## Zr2Ag on diamond(001)
ML-r2SCAN with HSE06 band edges results
remark: this method failed a lab check
electron Schottky barrier: 4.00 eV